Estimated by a model fitted to DFT

According to ML-r2SCAN, migration of interstitial In in TiO2 (P42/mnm) (rutile, charge +1) has a long-range migration barrier of 1.11 eV.